Estimates for ideal, clean interfaces

Crystal, Method, Remark, Work of separation [J/m²]
Re(10-10) (P63/mmc)/Ta3B2(111) (P4/mbm), ML-estimated r²SCAN+rVV10, -, 5.98
WO3(001) (P4/nmm)/SrTiO3(100) (Pm-3m), ML-estimated r²SCAN+rVV10, -, 0.54
MgO(100) (Fm-3m)/Cu2HgSiTe4(001) (I-42m), ML-estimated r²SCAN+rVV10, -, 0.52
InP(110) (F-43m)/InNbO4(110) (P2/c), ML-estimated r²SCAN+rVV10, -, 0.89
Mo2C(010) (Pbcn)/CrB4(100) (Pnnm), ML-estimated r²SCAN+rVV10, -, 5.69
Pa-3 CuS2(110) on I-42d CuGaS2(101), ML-estimated r²SCAN+rVV10, this method failed a lab check: work of separation, 0.9
P4/mmm TiAlN2(001) [rock salt (100)] on Fm-3m SrS(100), ML-estimated r²SCAN+rVV10, this method failed a lab check: work of separation, 0.81
Fd-3m LaRh2(110) on Fm-3m Pd(110), ML-estimated r²SCAN+rVV10, -, 4.27
K(110) on Ti-ended PbTiO3(100) (tetragonal perovskite structure), ML-estimated r²SCAN+rVV10, this method failed a lab check: a work of adhesion's change between two substrates, 1.08
Ba2In2O5(100) (Ima2)/RbTbS2(10-14) (R-3m), ML-estimated r²SCAN+rVV10, -, 1.3
Sb(0001) bonded to ZrSi(111) (FeB structure), ML-estimated r²SCAN+rVV10, "this method has passed no lab check, and failed one on pairs that react", 1.09
BaMoO3(100) (Pm-3m)/NbN(10-10) (P-6m2), ML-estimated r²SCAN+rVV10, -, 2.45